Estimates from a network trained on simulations for real and hypothetical materials.

1. BiO3 [P21, no. 4]: ML-DFT-r2SCAN cohesive energy with spin-orbit coupling 3.0 eV/atom
2. Na2NbIO6 [P21/c]: ML-DFT-r2SCAN cohesive energy with spin-orbit coupling 4.4 eV/atom
3. BaHgSnTe4 [Fdd2, no. 43]: ML-r2SCAN+rVV10 cohesive energy with spin-orbit coupling 2.9 eV/atom
4. AgSn2Sb3 [Cc]: ML-r2SCAN+rVV10 cohesive energy with spin-orbit coupling 2.9 eV/atom
5. CrSbSe3Sr [P21/m, no. 11]: ML-r2SCAN+rVV10 cohesive energy with spin-orbit coupling 3.8 eV/atom
6. Au15GaPb2Sb2Zn [P4/mmm, no. 123]: ML-DFT-r2SCAN cohesive energy with spin-orbit coupling 3.2 eV/atom
7. RbLu2CrO6 [P-3m1]: ML-DFT-r2SCAN cohesive energy with spin-orbit coupling 5.8 eV/atom
8. Mn4AuAlC2 [P-6m2]: ML-DFT-r2SCAN cohesive energy with spin-orbit coupling 4.6 eV/atom
9. Nb2Cd3Sn3Sb2P2 [P-6m2]: ML-r2SCAN+rVV10 cohesive energy with spin-orbit coupling 3.5 eV/atom
10. CaPd4Zn2 [I4/mmm, no. 139]: ML-DFT-r2SCAN cohesive energy with spin-orbit coupling 3.6 eV/atom
11. LaNb2Fe5Co6B2W2 [P4/mbm]: ML-DFT-r2SCAN cohesive energy with spin-orbit coupling 5.3 eV/atom
12. O13Sc2Sn4Zr [C2, no. 5]: ML-DFT-r2SCAN cohesive energy with spin-orbit coupling 5.7 eV/atom